Estimates, from a fitted model

Columns: ML-estimated lattice constant a [ångströms]; ML-estimated Young's modulus [GPa]; ML-estimated total thermal conductivity [W/(cm K)]; ML-estimated bulk modulus [GPa]; ML-estimated enthalpy of formation from the elements [eV per atom]
TbCu₃(OH)₆Br₃ (space group P-3m1, trigonal) | 6.95 49.5 0.021 40 -1.3
LiGePt₂ (space group Fm-3m, cubic) | 6.192 98 0.34 180 -0.63
Cs₂KAl₃F₁₂ (space group R-3m, rhombohedral) | 6.77 65 0.018 44 -3.7
TbB₂Pt₃ (space group P6/mmm, hexagonal) | 5.445 228 0.20 210 -0.66
Sm(PSe)2 (space group P3221) | 6.041 71 0.017 48 -1.1
NaMnRbF₆ (space group P321, trigonal) | 7.73 30.6 0.014 24 -2.8
CsRe₂O₆ (space group F-43m, cubic) | 9.01 183 0.041 150 -1.8
SrGa₁.₇Al₀.₃ (space group P6/mmm, hexagonal) | 4.642 74 0.16 45 -0.45